Crystal & Symmetry & System & Theory & Formation energy [eV] \\
\hline
FeNb$_2$O$_7$ & No. 1 & V$_{O}^{×}$, O-rich limit & ML-r2SCAN+U & 0.53 \\
Ac$_6$MoS$_{12}$ & No. 148 & V$_{Mo}^{×}$, Mo-rich limit & ML-DFT-r2SCAN & 6.00 \\